Neural-network predictions for known or invented materials

ML-r²SCAN run on NbAu2/AlAs(110) contact finished: interfacial energy = 1.16 J/m^2
ML-r²SCAN run on CoGa/diamond(111) contact finished: interfacial energy = 3.21 J/m^2
ML-r²SCAN run on LaPd3/Si(110) contact, with Er segregation finished: interfacial energy = -0.48 J/m^2
ML-r²SCAN run on Ag/AlN(10-10) contact finished: interfacial energy = 2.34 J/m^2
ML-r²SCAN run on C49-TiSi2/N-terminated diamond(110) contact finished: interfacial energy = 4.67 J/m^2
ML-r²SCAN run on NiSb2/AlN(000-1) contact finished: interfacial energy = 2.13 J/m^2
ML-r²SCAN run on CrB/ZnO(10-10) contact finished: interfacial energy = 2.46 J/m^2
ML-r²SCAN run on Pd/AlAs(110) contact finished: interfacial energy = -1.74 J/m^2
ML-r²SCAN run on BaSi6 on CdS(0001) finished: interfacial energy = -1.52 J/m^2
ML-r²SCAN run on CuAl/InAs(110) contact finished: interfacial energy = 0.97 J/m^2
ML-r²SCAN run on YSe/In2AsP(110) contact finished: interfacial energy = -0.12 J/m^2
ML-r²SCAN run on YIr2/AlN(10-10) contact finished: interfacial energy = 1.91 J/m^2
ML-r²SCAN run on YRh/3C-SiC(100) contact finished: interfacial energy = 1.12 J/m^2
ML-r²SCAN run on MnCoSi on AlN(10-10) finished: interfacial energy = 3.60 J/m^2
ML-r²SCAN run on HfC/BAs(110) contact finished: interfacial energy = 1.12 J/m^2
ML-r²SCAN run on ZrH on SiGe(001) finished: interfacial energy = -0.26 J/m^2
ML-r²SCAN run on TiPdGe/Si(100) contact, with Ge segregation finished: interfacial energy = 0.74 J/m^2
ML-r²SCAN run on NbRh on GaN(10-10) finished: interfacial energy = 1.06 J/m^2
ML-r²SCAN run on LaGa2/InAlAs2(110) contact finished: interfacial energy = 0.03 J/m^2
ML-r²SCAN run on Zn/GaN(10-10) contact finished: interfacial energy = 1.23 J/m^2
ML-r²SCAN run on Mg2Cu on AlAs(110) finished: interfacial energy = 0.45 J/m^2
ML-r²SCAN run on PdZn/3C-SiC(110) contact finished: interfacial energy = 2.24 J/m^2
ML-r²SCAN run on Sc on AlGaSb2(110) finished: interfacial energy = -1.59 J/m^2
ML-r²SCAN run on ZrNi2Ga/InP(100) contact finished: interfacial energy = -0.13 J/m^2